Properties predicted by machine learning for possibly hypothetical materials (not first-principles results).

With ML-r2SCAN+U, we obtain for NaFeCO4 (space group Pnma) (at 300 kelvin) an anharmonic phonon line width in % of frequency (heat-capacity-weighted average) of 3.55.
Calculations on yttrium oxysulphide (space group P-3m1) (at 300 kelvin) with ML-r²SCAN yield an anharmonic phonon line width in % of frequency (heat-capacity-weighted average) of 1.03.
With ML-r²SCAN, we obtain for CuAsO3F (space group P-1) (at 300 kelvin) an anharmonic phonon line width in % of frequency (heat-capacity-weighted average) of 2.24.
With ML-r2SCAN+rVV10, we obtain for TiP2S7 (space group Fddd) (at 300 kelvin) an anharmonic phonon line width in % of frequency (heat-capacity-weighted average) of 1.50.
With ML-r²SCAN, we obtain for Sr4Y4IrO14 (space group P6/mmm) (at 300 kelvin) an anharmonic phonon line width in % of frequency (heat-capacity-weighted average) of 3.78.
With ML-r²SCAN, we obtain for LiCaSiO3(OH) (space group P21) (at 300 kelvin) an anharmonic phonon line width in % of frequency (heat-capacity-weighted average) of 2.55.
With ML-r²SCAN, we obtain for Ta2Ni3Se8 (space group Pbam) (at 300 kelvin) an anharmonic phonon line width in % of frequency (heat-capacity-weighted average) of 0.60.
With ML-r²SCAN, we obtain for orthorhombic lanthanum chromium oxide (at 300 kelvin) an anharmonic phonon line width in % of frequency (heat-capacity-weighted average) of 1.89.
Calculations on Cu5Sn5S6O9 (space group P1) (at 300 kelvin) with ML-r²SCAN yield an anharmonic phonon line width in % of frequency (heat-capacity-weighted average) of 3.80.
With ML-r²SCAN, we obtain for bismuth(III) phosphate (space group Pbcn) (at 300 kelvin) an anharmonic phonon line width in % of frequency (heat-capacity-weighted average) of 4.13.
Calculations on Bi4Te5 (space group P-3m1) (at 300 kelvin) with ML-r²SCAN yield an anharmonic phonon line width in % of frequency (heat-capacity-weighted average) of 2.52.
With ML-r²SCAN, we obtain for BaBe(PO4)Cl (space group Cc) (at 300 kelvin) an anharmonic phonon line width in % of frequency (heat-capacity-weighted average) of 2.26.
With ML-r2SCAN+rVV10, we obtain for Cs2LiVS4 (space group Fddd) (at 300 kelvin) an anharmonic phonon line width in % of frequency (heat-capacity-weighted average) of 4.88.
Calculations on CuZnO2 (space group I41/amd) (at 300 kelvin) with ML-r²SCAN yield an anharmonic phonon line width in % of frequency (heat-capacity-weighted average) of 3.78.
With ML-r2SCAN+U, we obtain for NaZr(SO4)2 (space group C2/m) (at 300 K) an anharmonic phonon line width in % of frequency (heat-capacity-weighted average) of 6.70.
Calculations on Tl2Ti3O7 (space group P21/m) (at 300 K) with ML-r²SCAN yield an anharmonic phonon line width in % of frequency (heat-capacity-weighted average) of 5.29.
With ML-r2SCAN+rVV10, we obtain for Sr4Te3S (space group Cmmm) (at 300 kelvin) an anharmonic phonon line width in % of frequency (heat-capacity-weighted average) of 1.49.
Calculations on CrP2O8 (space group C2/c) (at 300 kelvin) with ML-r²SCAN yield an anharmonic phonon line width in % of frequency (heat-capacity-weighted average) of 1.58.
With ML-r²SCAN, we obtain for PtAs2O7 (space group P21/c) (at 300 kelvin) an anharmonic phonon line width in % of frequency (heat-capacity-weighted average) of 1.47.
Calculations on YAg3OBr4 (space group P4/nmm) (at 300 kelvin) with ML-r²SCAN yield an anharmonic phonon line width in % of frequency (heat-capacity-weighted average) of 7.90.
Calculations on Ga4SnS4 (space group Pa-3) (at 300 K) with ML-r²SCAN yield an anharmonic phonon line width in % of frequency (heat-capacity-weighted average) of 1.03.
With ML-r²SCAN, we obtain for ErV2Ag2SbTe2O16 (space group P-1) (at 300 kelvin) an anharmonic phonon line width in % of frequency (heat-capacity-weighted average) of 3.82.
Calculations on cadmium gallate (space group Fd-3m) (at 300 kelvin) with ML-r²SCAN yield an anharmonic phonon line width in % of frequency (heat-capacity-weighted average) of 1.92.
With ML-r2SCAN+U+rVV10, we obtain for scandium oxychloride (space group Pmmn) (at 300 kelvin) an anharmonic phonon line width in % of frequency (heat-capacity-weighted average) of 2.11.